ZrCu₅ on GaSb(001) by ML-r2SCAN with HSE06 band edges (remark: this method failed a lab check) → Schottky barrier height for electrons 0.28 eV
SrCa2Zn in P4mm by ML-r²SCAN → E_form -0.10 eV/atom